README: all listed values are machine-learned estimates of what the stated method would give and should not be cited as calculations or measurements. Some random noise has been added.

Result for S on the Si sublattice at the interface between Cr3Si (A15) and SiGe(001) (remark: an idealized interface), surrogate r2SCAN level, best-site segregation energy: -2.0 eV.
For an interstitial Pd atom at an interface site in the Re (hcp)/SiGe(001) stack (remark: an idealized interface), surrogate r2SCAN gives the segregation energy (energy change on moving the dopant from inside the semiconductor to its most stable interface site) as -2.0 eV.
Using surrogate r2SCAN, we find that the work of separation (relaxed separated slabs minus the joined interface, per unit area, with the impurity on its preferred side) for the Ga(010)/NiSi2(110) (fluorite structure) interface after the addition of F at 13.7 atoms per nm² (remark: not checked against measurements) is 0.0 J/m2.
Modelling the Fe interstitial at the buried interface of V3Ge-covered Si(001) (remark: an idealized interface) with surrogate r2SCAN, one finds that the dopant segregation energy is -1.72 eV.
With the surrogate r2SCAN+rVV10 functional, the separation energy per unit area (after relaxation, impurity kept on the side that minimizes the energy) for the Nb(110)/YF3(010) (β-YF3 structure) interface with 6.0 atoms of N per square nanometre (remark: this method failed a lab check: a work of adhesion's change between two substrates) works out to 0.8 J/m2.
Method: surrogate HSE06; property: neutral complex binding energy; structure: SiC (F-43m) with Au occupying one Si site sitting right next to a single N atom replacing C; value: 2.6 eV.
The surrogate HSE06 prediction for the neutral-interstitial binding energy of a single N4V defect in germanium with the Li_i defect attached is 1.98 eV.
For a single W atom replacing Si and N at a site normally held by C side by side in 3C-SiC, the surrogate HSE06 defect binding energy (pair and separate parts all uncharged, positive means bound) is 2.2 eV.
According to surrogate r2SCAN, the dopant segregation energy for one Au atom in an interstitial position at an interface site in the Tl/Ge(110) stack (remark: an idealized interface) equals -2.57 eV.
Entry for Sn occupying one Si site located at the Si(111)/TaNi2 (relaxed from COD 1522278) boundary (remark: an idealized interface): surrogate r2SCAN energy of segregation (dopant at the optimal interface site minus dopant in the semiconductor) = -0.3 eV.
For a system consisting of a film of Mo(110) on Si-ended FeSi-type CoSi(111) with a sheet density of 4.0e14 C atoms per cm² at the interface (remark: this method has passed no lab check, and failed one on pairs that react), the surrogate r2SCAN+rVV10 relaxed work of separation (impurity left on the energetically preferred surface) is 4.1 J/m2.
In surrogate r2SCAN, the relaxed film-substrate work of separation associated with the interface between Al3Sc(111) and rhombohedral trifluoride-type AlF3(01-12) containing Cl at a dose of 9.7e14 cm^-2 (remark: not checked against measurements) is 0.11 J/m2.
Applied to HfZrO4 (Pc) in which an empty O lattice site has captured F at an interstitial site, surrogate HSE06 gives the neutral binding energy (referenced to the two isolated neutral defects, positive if pairing is favoured) as about 6.9 eV.
System: the complex formed when Cu at an interstitial site joins a complex of one vacancy and three Zn on adjoining lattice sites in Ge (Fd-3m); functional: surrogate HSE06; trapping energy (energy released when the neutral cluster binds one more neutral interstitial): 2.20 eV.
For the Ru_i defect taken up by a vacancy left by a missing O atom in Si2N2O, surrogate HSE06 gives the complex binding energy (sum of the two neutral formation energies minus that of the neutral pair) as 4.3 eV.
If you need the interface segregation energy for C on a host lattice site at the Gd5Si3 (relaxed from COD 1533596)/Si(111) interface (remark: an idealized interface), surrogate r2SCAN gives about -1.0 eV.
Checked the surrogate HSE06 stepwise interstitial binding energy for the defect in silicon made by adding H at an interstitial site to the vacancy-dopant cluster Te3V (remark: all defects neutral) and got 2.9 eV.
System: NiAl(110) in contact with NbN(001) (rock salt structure) across an interface containing Cl at a dose of 1.2e15 cm^-2 (remark: this method has passed no lab check, and failed one on pairs that react); functional: surrogate r2SCAN+rVV10; interfacial work of separation: about 2.0 J/m².
